## amorphous Si24.7Ge14.5O25.5N35.3
ML-r2SCAN+rVV10 results
remark: a learned potential made the glass
formation energy: -1.42 eV/atom

## O5 V1 Y2 (space group P212121, No. 19)
ML-r2SCAN+U results
predicted band gap: 1.18 eV

## O5 Ru1 Sr3 (space group P-1, No. 2)
ML-r2SCAN meta-GGA results
predicted band gap: 0.21 eV

## W3 Zr5 (space group R-3m, No. 166)
ML-r2SCAN meta-GGA results
shear modulus: 38.2 GPa

## Li2 Mo3 S4 (space group P-1, No. 2)
ML-r2SCAN meta-GGA results
formation energy: -1.05 eV/atom

## amorphous SiO2/HfO2 gate stack with 75% Tl–25% Ta oxide dipole layer
ML-r2SCAN meta-GGA results
remark: a learned potential made the glass; this method failed a lab check; the HfO2 is largely crystalline
threshold shift: -0.969 V

## Ge1 O4 Pb1 Rb2 (space group Pmmn, No. 59)
ML-r2SCAN meta-GGA results
mean electron effective mass: 0.93 m_e

## Cd3ZnTe4 (space group I-42m), (110) surface
ML-r2SCAN+rVV10 results
surface energy: 0.38 J/m2

## Zn8TeSe2S5 (space group C2)
ML-r2SCAN meta-GGA results
electronic permittivity by r2SCAN: 6.05

## Cd2 Na2 O12 S3 (space group P213, No. 198), (100) surface plane
ML-r2SCAN meta-GGA results
surface energy: 0.47 J/m2

## TaN(110) contact to single-layer PtS2
ML-r2SCAN+rVV10 with HSE06 band edges results
remark: this method failed a lab check
electron barrier: 1.61 eV

## MgS/In0.25Ga0.75As on InP(001)
ML-HSE06+SOC results
remark: this method failed a lab check
hole barrier from the first layer into the second: -2.21 eV